Pt₃Cu₅Zn₆Mg₁₅ (P2/m) | ML-r²SCAN | enthalpy of formation -0.28 eV per atom
Sn2Ga2S5 (Pbca) | ML-r2SCAN+rVV10 | enthalpy of formation -0.66 eV per atom
SrV₂P₄O₁₄ (C2) | ML-r2SCAN+U | enthalpy of formation -2.72 eV per atom
Sr₇NaO₁₂ (Im3̄) | ML-r²SCAN | enthalpy of formation -2.19 eV per atom
Au₃Sn₈Co₃Hf₂Y₂ (P4mm) | ML-r²SCAN | enthalpy of formation -0.35 eV per atom
In₃Zn₁₁ (Immm) | ML-r²SCAN | enthalpy of formation 0.09 eV per atom
BaLaBi3Ge3O13 (P63) | ML-r²SCAN | enthalpy of formation -2.05 eV per atom
Mn9RuAu2S5O16 (P2/m) | ML-r2SCAN+U | enthalpy of formation -1.52 eV per atom
Sn₃Au₂Ag₄ (C2/m) | ML-r²SCAN | enthalpy of formation 0.03 eV per atom
Zn₁₅H₁₄CuIN₆O₂ (P1̄) | ML-r2SCAN+rVV10 | enthalpy of formation -0.30 eV per atom
FrB₆Sb₂NO₁₄ (Pccm) | ML-r²SCAN | enthalpy of formation -2.11 eV per atom
Mg₃Te₂Cl₄ (P2₁/c) | ML-r2SCAN+rVV10 | enthalpy of formation -1.71 eV per atom